Estimates for ideal, clean interfaces

ML-estimated r²SCAN+rVV10 run on Nb3S4(11-20) on a CaBr2(100) substrate (remark: this method failed a lab check: work of separation) finished: work of separation = 0.57 J/m²
ML-estimated r²SCAN+rVV10 run on LiZn(111) on a Bi4Se3(0001) substrate finished: work of separation = 1.02 J/m²